Estimated by a model fitted to DFT

Within surrogate HSE06, As on Ga's site next to interstitial Fe in zinc-blende GaAs (remark: shallow levels aren't counted) is found to have a +2/+1 level below the conduction band minimum of 0.89 eV.
Within estimated HSE06, Si on In's site next to Y on In's site in bixbyite In2O3 is found to have a binding energy (positive if they attract) (Si_In(+1) + Y_In(0) → Si_In–Y_In(+1)) of 0.19 eV.
A complex of the H interstitial and substitutional N on the O site at nearest-neighbour separation in rutile TiO2 was studied in ML-predicted HSE06, where its binding energy (positive if they attract) (N_O(+7) + H_i(+1) → N_O–H_i(+8)) equals -0.02 eV.
Within estimated HSE06, a Hf atom occupying an In site paired with a H interstitial in zinc-blende InP (remark: shallow levels aren't counted) is found to have a ε(+2/0) referenced to the valence band edge of 0.81 eV.
Substitutional Ba on the Ga site in the first coordination shell of As at a site normally held by N in wurtzite GaN was studied in ML-HSE06, where its binding energy (positive if they attract) (As_N(0) + Ba_Ga(+1) → As_N–Ba_Ga(+1)) equals 0.83 eV.
Re_Ti with a neighbouring V_Ti in TiC in Fm-3m (rock-salt) was studied in ML-predicted r2SCAN, where its energy barrier for diffusion (excluding formation) equals 5.28 eV.
Within surrogate HSE06, a vacant O site beside Hf on the Zn site in wurtzite ZnO in P63mc is found to have a Fermi-level-dependent binding energy at the valence band's top of -1.88 eV.
Within ML-predicted HSE06, interstitially diffusing Nb in the +5 charge state in β-Ga2O3 is found to have a hopping barrier for long-range diffusion of 1.68 eV.
Within surrogate HSE06, the F_O-P_Hf complex in o-HfO2 in Pca21 (remark: shallow levels aren't counted) is found to have a location of ε(-4/-6) above the valence band edge of 5.92 eV.
B on Si's site next to Se on C's site in 3C-SiC was studied in ML-HSE06, where its binding energy when E_F lies at the conduction band's bottom equals 2.11 eV.
The nearest-neighbour pair of a single Na atom replacing Mg and an extra Cu atom between lattice sites in rock-salt MgO was studied in ML-predicted HSE06, where its binding energy of the complex formed via Na_Mg(-1) + Cu_i(+2) → Na_Mg–Cu_i(+1) equals 1.07 eV.
S on C's site next to interstitial F in diamond was studied in estimated HSE06, where its binding energy (positive if they attract) (Fermi level at the conduction band's bottom) equals 0.94 eV.
Within ML-estimated HSE06, Ba at a site normally held by W adjacent to substitutional Ge on the W site in bulk 2H-WSe2 is found to have an energy lowering upon pairing, Ba_W(-1) + Ge_W(-1) → Ba_W–Ge_W(-2) of 0.57 eV.
Be at a Hf site next to W on the Hf site in Hf0.5Zr0.5O2 in hafnia's polar orthorhombic form, with Hf and Zr in alternate (001) planes was studied in ML-predicted HSE06 (remark: shallow levels aren't counted), where its transition level above valence band (0/-1) equals 3.53 eV.
Within surrogate HSE06, a single S atom replacing Ge directly beside the Na_i defect in germanium (remark: shallow levels aren't counted) is found to have a location of ε(+1/-1) above the valence band edge of 0.72 eV.
Within surrogate HSE06, the Li_Sn substitutional defect immediately neighbouring a single Na interstitial in litharge-type SnO is found to have a binding energy for all-neutral constituents of 1.11 eV.